Estimated by a model fitted to DFT

| Crystal | System | Method | Remark | (−2/0) CTL below the CBM [eV] |
|---|---|---|---|---|
| ferroelectric orthorhombic HfO2 | Lu(Hf)-F(O) associate | ML-HSE06 | shallow levels aren't counted | 0.46 |